Formula & Symmetry & System & Method & Surface energy [J/m²] \\
\hline
Ni3Ca5O12 & Pnma & (100) surface & ML-DFT-r2SCAN & 0.95 \\
Al2Po2Te & R-3c & (0001) surface & ML-r²SCAN+rVV10 & 0.13 \\
Ca3MgO4 & Pmc21 & (160) surface & ML-DFT-r2SCAN & 1.00 \\
CsPu2N3O3 & Fd-3m & (111) surface & ML-DFT-r2SCAN & 0.53 \\
NbLaRa2O6 & C2/m & (201) surface & ML-DFT-r2SCAN & 0.93 \\
Co9Sr12Sb3I2Br4 & P3m1 & (0001) surface & ML-DFT-r2SCAN & 0.13 \\
In3La2S7 & Cmc21 & (100) surface & ML-r²SCAN+rVV10 & 0.51 \\
TiAs13O33 & Pbcn & (101) surface & ML-DFT-r2SCAN & 0.62 \\
SnScPb2TlSe5 & Cm & (010) surface & ML-DFT-r2SCAN & 0.31 \\
BiRh(SeO3)3 & P212121 & (120) surface & ML-DFT-r2SCAN & 0.61 \\
Sn2MoLu & Pnma & (010) surface & ML-r²SCAN+rVV10 & 1.26 \\
AlGaS3 & C2/m & (001) surface & ML-r²SCAN+rVV10 & 0.16 \\
Cu3Sn4GeO13 & I-4m2 & (001) surface & ML-DFT-r2SCAN & 1.12 \\
MgScGaO4 & P4122 & (112) surface & ML-DFT-r2SCAN & 1.64 \\
FeTa6As2 & P-62m & (10-10) surface & ML-DFT-r2SCAN & 1.99 \\
Fe13Si2 & P-1 & (011) surface & ML-DFT-r2SCAN & 2.44 \\
Cs12Ag5DyCuTa5Te20Se4 & F222 & (103) surface & ML-r²SCAN+rVV10 & 0.23 \\
BiCa7F16 & Fm-3m & (110) surface & ML-DFT-r2SCAN & 0.53 \\
Ni8KNa15O32 & C2/m & (100) surface & ML-DFT-r2SCAN & 0.44 \\
Sc2SbTe3 & P21/m & (102) surface & ML-r²SCAN+rVV10 & 0.43 \\
Ag2BaO2 & P-3m1 & (10-12) surface & ML-DFT-r2SCAN & 0.46 \\
Hg4Se3S & P-43m & (210) surface & ML-DFT-r2SCAN & 0.23 \\
AlMgPTe & Imma & (001) surface & ML-r²SCAN+rVV10 & 0.50 \\
Na5IO6 & C2/m & (010) surface & ML-DFT-r2SCAN & 0.80 \\